At the ML-r2SCAN meta-GGA level, the tetragonal Nb1 Si1 Zn2 (111) surface (space group #123) shows an electron work function of 4.58 eV.

At the ML-r2SCAN+rVV10 level, a-Ga0.93Zr0.07O1.53 (remark: a learned potential made the glass) shows a Young's modulus (Y) of 119 GPa.

At the ML-HSE06+SOC level, Al0.75Ga0.25As/Hg0.3125Zn0.6875S0.75Te0.25 on Ge(110) (remark: this method failed a lab check) shows a valence band offset E_v(first layer) − E_v(second layer) of 0.21 eV.

According to ML-r2SCAN+rVV10 with HSE06 band edges, a spinel MgIn2S4(100)/cubic ZrO2(111) junction has a valence band offset E_v(film) − E_v(substrate) of 1.03 eV.

According to ML-r2SCAN meta-GGA, Rb5Li2LuO7 (space group P213) has an electron effective mass m* of 2.22 m0.

At the ML-r2SCAN meta-GGA level, Pd-doped Ir at 550 K shows a ΔG_seg at grain boundaries of -0.34 eV.

At the ML-DD-r2SCANH with spin-orbit coupling level, monoclinic C11H14BCoF4 (space group #9) shows an estimated band-gap energy of 5.91 eV.

At the ML-r2SCAN meta-GGA level, triclinic Fe2 O6 U1 (space group #1) (remark: without LO-TO splitting) shows a highest phonon wavenumber at q = 0 (without LO–TO splitting) of 759 cm-1.

At the ML-r2SCAN meta-GGA level, monoclinic Al2 Ba1 Ca4 Ir1 Rh6 (space group #8) shows a plasma frequency ω_p of 2.85 eV.

At the ML model of the study of adsorption in HSE06 (starting from r2SCAN's structures) level, the orthorhombic Al1 Ca1 La1 O4 (111) surface (space group #63) shows a ΔE_ads(CO) at the HSE06 level of -0.58 eV.

According to ML-r2SCAN+rVV10, triclinic F10 Gd6 Ir1 (space group #2) has an effective hole mass of 3.4 m0.

At the ML-HSE06+SOC level, In0.3125Ga0.6875Sb/In0.625Al0.375P on In0.75Al0.25As(001) (remark: this method failed a lab check) shows a conduction band offset E_c(second layer) − E_c(first layer) of 0.05 eV.

At the ML-r2SCAN, quasi-harmonic to first order level, monoclinic Ca1 Nb2 Si1 (space group #14) shows a r²SCAN orientation-averaged coefficient of linear thermal expansion at 300 K of 8.5 ×10⁻⁶ K⁻¹.

At the ML-r2SCAN meta-GGA level, monoclinic Al1 Be2 Ge2 N5 (space group #8) shows a high-frequency dielectric constant ε_∞ (r2SCAN) of 4.78.

At the ML-r2SCAN meta-GGA level, Ta in contact with a-HfSiO4, interfacial oxygen 4.5 nm⁻² (remark: a learned potential made the glass; this method failed a lab check) shows an EWF of 4.24 eV.

According to ML-r2SCAN+rVV10, a-Ta0.85Ge0.11La0.04O2.4 (remark: a learned potential made the glass) has a Young's modulus (Y) of 88 GPa.

According to ML-r2SCAN+rVV10, tetragonal Ag1 Hg1 I4 Rb1 (space group #82) has a low-frequency dielectric constant of 8.4.

According to ML-r2SCAN+rVV10, tetragonal Ca4 Ga2 O1 (space group #139) has a ΔH_f of -1.21 eV atom⁻¹.

According to ML-r2SCAN with hybrid band edges, an a-Hf0.7Sc0.3O1.35P0.34/InP gate stack (remark: a learned potential made the glass; this method failed a lab check) has a conduction band offset (insulator relative to the semiconductor) of 2.11 eV.

According to ML-r2SCAN meta-GGA, SnC3O8 (space group Immm) (at 300 K) has a phonon thermal conductivity of the isotopically pure crystal of 3.7 W/(m K).

At the ML model of a dielectric-dependent hybrid+SOC level, the β-AlIn0.25Ga0.75O3/β-Al0.75In0.5Ga0.75O3 interface on a (001) β-Al2O3 substrate (remark: this method failed a lab check) shows a conduction band offset E_c(second layer) − E_c(first layer) of -0.59 eV.

At the ML-r2SCAN meta-GGA level, orthorhombic Bi1 Cs5 Ge1 P2 (space group #62) (temperature: 300) shows a r2SCAN-BTE orientationally averaged lattice thermal conductivity at 300 K in the isotopically pure limit of 0.251 W/(m K).

At the ML-r2SCAN meta-GGA level, the Ir/Ga2AsSb(110) contact shows an areal energy density of the interface of 0.69 J m⁻².

According to ML-RPBE, the monoclinic In2 O7 V2 (31-1) surface (space group #12) has a RPBE adsorption energy of CO of -0.37 eV.

According to ML-r2SCAN meta-GGA, amorphous SiO2/HfO2 with a mixed-oxide dipole layer (75% Be, 25% U) (remark: a learned potential made the glass; this method failed a lab check; the HfO2 is largely crystalline) has a threshold voltage shift of 0.041 V.

According to ML-r2SCAN+rVV10 with HSE06 band edges, a perovskite GdScO3(001)/columbite CaNb2O6(100) junction (remark: 4f levels left out) has a valence band offset E_v(film) − E_v(substrate) of 0.91 eV.

At the ML-r2SCAN+rVV10 level, Pnma Co2Si(101) on Pnma ScAlO3(110) (remark: this method failed a lab check) shows a work of separation of 1.73 J m⁻².

According to ML-r2SCAN+rVV10, C36H34N2 (space group P-1) has an electron effective mass m* of 5.5 m0.

At the ML-r2SCAN with HSE06 band edges level, C on Sb's site in BaSb2S3O3 (space group P-1) (remark: further charges may be stable) shows an acceptor level (0/−1) above E_v of 1.08 eV.

According to ML-r2SCAN with HSE06 band edges, the VNi2/F-terminated diamond(001) contact (remark: this method failed a lab check) has an electron barrier height of 1.07 eV.

At the ML-DFT (PBEsol) level, orthorhombic Ni5 Sc1 (space group #65) shows an electrical resistivity at 300 K of 9.5 uOhm cm.

According to ML-r2SCAN meta-GGA, trigonal Ga1 Gd1 N2 (space group #152) has a high-frequency dielectric constant ε_∞ (r2SCAN) of 6.69.